Estimates, from a fitted model

# ML-estimated bulk modulus K [GPa]; ML-estimated formation enthalpy [eV/atom]; ML-estimated melting point T_m [K]; ML-estimated Debye temperature [kelvins]
K2Sr2GeO5 61 -2.50 1633 348
CuCeO3 135 -2.50 1764 399
P4H4BrNO6 18.3 -1.37 478 275
Al1.002Fe0.0026Pr0.0004HO2 150 -2.60 1413 979
Ba2Gd(CuO2)4 110 -1.94 1569 337
PTe 25.8 0.02 704 195
SmOP 108 -2.58 1924 363
Ti2FeC 167 -0.54 1926 535